Machine-learning estimates for materials that may not exist (not calculations):

ML-DFT (r2SCAN) run on BeSnP2 (space group P-4m2) finished: shear modulus = 54 GPa